Machine-learning estimates for real and hypothetical materials (not first-principles results)

Within ML-r2SCAN meta-GGA, monoclinic RhPd12ZnMg4 [Pm, no. 6] is found to have a resistivity ρ at 300 K of 18.4 μΩ-cm. Within ML-PBEsol with spin–orbit coupling, tetragonal Zn5Y4Ca [P4/mmm, no. 123] is found to have a resistivity ρ at 300 K of 41.2 μΩ-cm. Within ML-r2SCAN meta-GGA, rhombohedral Ir12V3TaSc8 [R-3m, no. 166] is found to have a resistivity ρ at 300 K of 32.6 μΩ-cm. Within ML-r2SCAN meta-GGA, tetragonal ZrHf4N5 [I4/mmm, no. 139] is found to have a resistivity ρ at 300 K of 17.8 μΩ-cm. Al4SiAg2Sn3Ge3 [P-3m1] was studied in ML-r2SCAN meta-GGA, where its resistivity ρ at 300 K equals 35.9 μΩ-cm. tetragonal Bi4V3Al4Sc9 [P4/mmm, no. 123] was studied in ML-r2SCAN meta-GGA, where its resistivity ρ at 300 K equals 115 μΩ-cm. rhombohedral Co9Mg2La [R-3m, no. 166] was studied in ML-r2SCAN meta-GGA, where its resistivity ρ at 300 K equals 36.5 μΩ-cm. ErFe2Al [P63/mmc] was studied in ML-r2SCAN meta-GGA, where its resistivity ρ at 300 K equals 56 μΩ-cm. Within ML-r2SCAN meta-GGA, tetragonal Pd4NiTi15 [P4mm, no. 99] is found to have a resistivity ρ at 300 K of 43.0 μΩ-cm. HoPd3S4 [Pm-3n] was studied in ML-r2SCAN meta-GGA, where its resistivity ρ at 300 K equals 101 μΩ-cm. Within ML-r2SCAN meta-GGA, hexagonal Pt4Zn15Li9Sr10 [P-6c2, no. 188] is found to have a resistivity ρ at 300 K of 53 μΩ-cm. BaTa7Te32 [P4/nbm] was studied in ML-r2SCAN meta-GGA, where its resistivity ρ at 300 K equals 203 μΩ-cm. Within ML-r2SCAN meta-GGA, orthorhombic ZnCoMg2 [Imm2, no. 44] is found to have a resistivity ρ at 300 K of 23.1 μΩ-cm. cubic Ru2Mo3Re4Ti2Hf [Fm-3m, no. 225] was studied in ML-DFT (PBEsol), where its resistivity ρ at 300 K equals 21.5 μΩ-cm. tetragonal Fe16SiGe [I4/mmm, no. 139] was studied in ML-DFT (PBEsol), where its resistivity ρ at 300 K equals 34.6 μΩ-cm. cubic Ge4As3 [I-43d, no. 220] was studied in ML-r2SCAN meta-GGA, where its resistivity ρ at 300 K equals 51 μΩ-cm. LiZrAlC2 [P2/m] was studied in ML-r2SCAN meta-GGA, where its resistivity ρ at 300 K equals 48 μΩ-cm. Within ML-PBEsol with spin–orbit coupling, cubic SnCu4Ga [F-43m, no. 216] is found to have a resistivity ρ at 300 K of 10.4 μΩ-cm. tetragonal Pt8Ni3Co [I41/amd, no. 141] was studied in ML-PBEsol with spin–orbit coupling, where its resistivity ρ at 300 K equals 10.4 μΩ-cm. ZrRuP2 [C2/m] was studied in ML-PBEsol with spin–orbit coupling, where its resistivity ρ at 300 K equals 57 μΩ-cm. Within ML-r2SCAN meta-GGA, monoclinic Ca5YSi3Ru3Se18 [Cm, no. 8] is found to have a resistivity ρ at 300 K of 218 μΩ-cm. Within ML-PBEsol with spin–orbit coupling, In3Ge2Pt6 [Fm-3m] is found to have a resistivity ρ at 300 K of 49 μΩ-cm. Ti22Zn9Pt5 [P2/m] was studied in ML-r2SCAN meta-GGA, where its resistivity ρ at 300 K equals 126 μΩ-cm. Within ML-DFT (PBEsol), monoclinic YbSn2B4Pd5Pt6 [C2/m, no. 12] is found to have a resistivity ρ at 300 K of 38.6 μΩ-cm. Within ML-PBEsol with spin–orbit coupling, La4PtSn [P21/m] is found to have a resistivity ρ at 300 K of 194 μΩ-cm. orthorhombic TiPAl [Pmm2, no. 25] was studied in ML-r2SCAN meta-GGA, where its resistivity ρ at 300 K equals 28.4 μΩ-cm. Within ML-r2SCAN meta-GGA, hexagonal Zn6Nb2Ti [P6/mmm, no. 191] is found to have a resistivity ρ at 300 K of 38.1 μΩ-cm. Within ML-r2SCAN meta-GGA, monoclinic VHf2C2 [C2/m, no. 12] is found to have a resistivity ρ at 300 K of 26.8 μΩ-cm. Within ML-PBEsol with spin–orbit coupling, monoclinic ZrHf2C [Cm, no. 8] is found to have a resistivity ρ at 300 K of 53 μΩ-cm. Within ML-DFT (PBEsol), tetragonal Y2TiCu8Si4Ir4Pt11 [P-4m2, no. 115] is found to have a resistivity ρ at 300 K of 24.6 μΩ-cm. VInBi2S4 [Imma] was studied in ML-r2SCAN meta-GGA, where its resistivity ρ at 300 K equals 81 μΩ-cm. monoclinic IrEu3C4 [C2/m, no. 12] was studied in ML-PBEsol with spin–orbit coupling, where its resistivity ρ at 300 K equals 73 μΩ-cm.